Approximate values from a learned model for materials that may not exist (not calculations).

a-Ge–Sb–Se–S (22 at.% Ge, 11 at.% Sb, 33 at.% Se and 34 at.% S) by ML-r2SCAN (remark: a learned potential made the glass) → static dielectric constant 9.2
a-SnInAlGaOx (Sn:In:Al:Ga = 42:28:18:12) by ML-r2SCAN (remark: a learned potential made the glass) → static dielectric constant 13.8